Estimates, from a fitted model

compound | ML-estimated enthalpy of formation ΔH_f [eV/atom]
tetragonal GeO₄S (space group I4₁/amd, tetragonal) = -1.53
LaSi13 (space group Fm-3c) = -0.08
O₄RuTi = -2.19
Ga₃Nd₅ = -0.56
CeS₅ = -1.11
Pt6C5O = 0.18
AlSi = 0.00
Ge₄HInK₂O₁₁ = -1.95
GaAs2 = -0.28
BrHoO = -3.29
GeNNa = -0.30
GaNb = -0.39
Ge₄Pd₃ = -0.40
AgAsCaK₃P = -0.64
LiH2 = -0.28
hexagonal Al₁₀LaSm (space group P6/mmm, hexagonal) = -0.33
CaCeO₃ = -3.56
F₂H₄MgO₂ = -1.97
CdEr = -0.39
B₁₁Zr₈ = -0.96
Sb₂Y = -0.86
RuC2 = 0.26
Ir₃O₁₆Pr₅Ru₂ = -2.38
K0.9Na2.1As = -0.53